Machine-learning estimates for real and hypothetical materials (not first-principles results).

Calculations on the (001) tetragonal Sr2HfO4 surface (space group #139) with ML-r²SCAN yield an ionisation energy of 4.36 eV.

With ML-r2SCAN+rVV10, we obtain for the (0001) rhombohedral GaAsSe3 surface (space group #148) an ionisation energy of 5.61 eV.

Calculations on the (103) triclinic MgSnTeC2Cl4O8 surface (space group #2) with ML-r²SCAN yield an ionisation energy of 7.12 eV.

Calculations on the (331) surface of Mg2HfSiO6 (space group Fm-3m) with ML-r²SCAN yield an ionisation energy of 6.40 eV.

With ML-r2SCAN+rVV10, we obtain for the (110) tetragonal BiZnAlSe4 surface (space group #126) an ionisation energy of 5.40 eV.

With ML-r²SCAN, we obtain for the (0001) trigonal SrZrSb2O6 surface (space group #164) an ionisation energy of 5.33 eV.

Calculations on the (101) monoclinic P2Mo2O11 surface (space group #11) with ML-r2SCAN+U yield an ionisation energy of 8.83 eV.

With ML-r²SCAN, we obtain for the (10-10) hexagonal CsKSn2Sb2 surface (space group #173) an ionisation energy of 3.05 eV.

Calculations on a (10-10) slab of hexagonal Ga5O7(OH) (space group #186) with ML-r²SCAN yield an ionisation energy of 6.91 eV.

Calculations on the (010) surface of KGaVO4 (space group Cmcm) with ML-r²SCAN yield an ionisation energy of 2.61 eV.

Calculations on the (010) orthorhombic NaSn2As3 surface (space group #36) with ML-r²SCAN yield an ionisation energy of 4.69 eV.

With ML-r2SCAN+rVV10, we obtain for the (001) monoclinic CsCr3S5 surface (space group #12) an ionisation energy of 2.62 eV.